Values estimated by a neural network for possibly hypothetical materials:

When Al0.25Ga0.75As/In0.5625Ga0.4375P0.5625Sb0.4375 on In0.25Ga0.75As(001) is calculated with ML-HSE06 + spin-orbit coupling (remark: this method failed a lab check), the VBO (first layer − the second layer) is -0.5 eV.
We ran ML-HSE06 + spin-orbit coupling on In0.25Ga0.75Sb/GaAs on InP(001) (remark: this method failed a lab check) and found that its VBO (first layer − the second layer) is 0.8 eV.
When In0.5625Ga0.4375As0.8125Sb0.1875/In0.3125Ga0.6875As0.8125P0.1875, strained to AlAs0.875P0.125 (001) is calculated with ML-HSE06 + spin-orbit coupling (remark: this method failed a lab check), the VBO (first layer − the second layer) is 0.5 eV.
We ran ML-HSE06 + spin-orbit coupling on In0.5Ga0.5As0.5625Sb0.4375/In0.125Al0.8125Ga0.0625As, strained to InAs (001) (remark: this method failed a lab check) and found that its VBO (first layer − the second layer) is 0.5 eV.
We ran ML-HSE06 + spin-orbit coupling on In0.375Al0.4375Ga0.1875P/In0.5Al0.125Ga0.375As0.125Sb0.875, strained to InAs (001) (remark: this method failed a lab check) and found that its VBO (first layer − the second layer) is -0.9 eV.
When Hg0.4375Cd0.5625S0.6875Se0.3125/In0.8125Ga0.1875As0.0625P0.9375, strained to InAs (110) is calculated with ML-HSE06 + spin-orbit coupling (remark: this method failed a lab check), the VBO (first layer − the second layer) is -0.5 eV.
When AlSb/In0.8125Al0.1875As0.25P0.75, strained to InAs0.5P0.5 (001) is calculated with ML-HSE06 + spin-orbit coupling (remark: this method failed a lab check), the VBO (first layer − the second layer) is 0.7 eV.
We ran ML-HSE06 + spin-orbit coupling on Ge/Si1−xGex (x = 0.875), strained to InP (001) (remark: this method failed a lab check) and found that its VBO (first layer − the second layer) is 0.1 eV.